Output of a DFT surrogate for known or invented materials (not first-principles results).

K3NbSe4 (space group Pnma), Cr on Nb's site
functional: ML-HSE06
remark: further charges may be stable
(+/0) defect level above the top of the valence band: 0.32 eV

LuAuO2 (space group R-3m), O vacancy
functional: ML-DD-RSH-CAM
remark: further charges may be stable
(+/0) defect level above the top of the valence band: 1.40 eV

trigonal BaMg2P2 (space group P-3m1), lanthanum on the barium site
functional: ML-r²SCAN+rVV10 with HSE06 band edges
remark: further charges may be stable
(+/0) defect level above the top of the valence band: 1.75 eV

monoclinic Ti(SeO3)2 (space group P21/c), carbon on the oxygen site
functional: ML-r²SCAN with HSE06 band edges
remark: further charges may be stable
(+/0) defect level above the top of the valence band: 2.86 eV

monoclinic HgZn2Si3As6 (space group C2), missing arsenic atom
functional: ML-r²SCAN with HSE06 band edges
remark: further charges may be stable
(+/0) defect level above the top of the valence band: 0.38 eV

orthorhombic Cr2MoO6 (space group Pbcn), fluorine on the oxygen site
functional: ML-HSE06
remark: further charges may be stable
(+/0) defect level above the top of the valence band: 1.80 eV

rhombohedral ordered GeTe0.25S0.75 (space group R3m), iodine on the tellurium site
functional: ML-DD-RSH-CAM
remark: further charges may be stable
(+/0) defect level above the top of the valence band: 0.52 eV

monoclinic AsTe2 (space group C2), missing arsenic atom
functional: ML-HSE06
remark: further charges may be stable
(+/0) defect level above the top of the valence band: 0.28 eV

rhombohedral Sr7Hf(BO3)6 (space group R-3), missing boron atom
functional: ML-r²SCAN with HSE06 band edges
remark: further charges may be stable
(+/0) defect level above the top of the valence band: 1.53 eV

monoclinic HfSe3 (space group P21/m), phosphorus on the selenium site
functional: ML-HSE06
remark: further charges may be stable
(+/0) defect level above the top of the valence band: 0.11 eV

orthorhombic K2PtS2 (space group Immm), bromine on the sulfur site
functional: ML-DD-RSH-CAM
remark: further charges may be stable
(+/0) defect level above the top of the valence band: 1.96 eV

orthorhombic SrHfS3 (space group Pnma), europium on the strontium site
functional: ML-HSE06
remark: further charges may be stable
(+/0) defect level above the top of the valence band: 0.80 eV

orthorhombic MgSn2O5 (space group Cmcm), missing oxygen atom
functional: ML-r²SCAN with HSE06 band edges
remark: further charges may be stable
(+/0) defect level above the top of the valence band: 2.66 eV

MgSn2O3 (space group Pnma), O vacancy
functional: ML-r²SCAN with HSE06 band edges
remark: further charges may be stable
(+/0) defect level above the top of the valence band: 0.59 eV

tetragonal Sm2O2Te (space group I4/mmm), chlorine on the tellurium site
functional: ML-r²SCAN with HSE06 band edges
remark: further charges may be stable; 4f levels left out
(+/0) defect level above the top of the valence band: 1.96 eV

monoclinic Sr2ZnO3 (space group C2/c), missing zinc atom
functional: ML-HSE06
remark: further charges may be stable
(+/0) defect level above the top of the valence band: 0.82 eV

Al8SbAs7 (space group F-43m), As vacancy
functional: ML-r²SCAN with HSE06 band edges
remark: further charges may be stable
(+/0) defect level above the top of the valence band: 1.11 eV

monoclinic Si10Ag2SnTe15S7 (space group P2), nitrogen on the sulfur site
functional: ML-HSE06
remark: further charges may be stable
(+/0) defect level above the top of the valence band: 0.01 eV

LuRhO3 (space group R3c), F on O's site
functional: ML-HSE06
remark: further charges may be stable
(+/0) defect level above the top of the valence band: 1.90 eV

PtSiS (space group Pbca), S vacancy
functional: ML-r²SCAN+rVV10 with HSE06 band edges
remark: further charges may be stable
(+/0) defect level above the top of the valence band: 0.74 eV

triclinic Hf7Ta(P2O7)8 (space group P1), zirconium on the hafnium site
functional: ML-DD-RSH-CAM
remark: further charges may be stable
(+/0) defect level above the top of the valence band: 1.54 eV

orthorhombic Cu2CdPdS4 (space group Pmn21), magnesium on the copper site
functional: ML-HSE06
remark: further charges may be stable
(+/0) defect level above the top of the valence band: 0.89 eV

β-WO3 (space group Pbcn), lithium interstitial defect
functional: ML-HSE06
remark: further charges may be stable
(+/0) defect level above the top of the valence band: 2.91 eV

tetragonal Al2CS (space group P-4m2), hydrogen interstitial defect
functional: ML-DD-RSH-CAM
remark: further charges may be stable
(+/0) defect level above the top of the valence band: 1.25 eV